Surrogate-model predictions

formula & system & functional & remark & result \\
\hline
monoclinic HfO2 & substitutional La on the Hf site immediately neighbouring interstitial Na & ML-predicted HSE06 & shallow levels aren't counted & (+1/0) level measured from the valence band maximum 0.59 eV \\
sinoite (Si2N2O) & one Zn atom in place of a host Si atom as a nearest neighbour of the N-on-Si substitution & surrogate HSE06 & shallow levels aren't counted & -1/-2 charge-state transition energy above the VBM 3.87 eV \\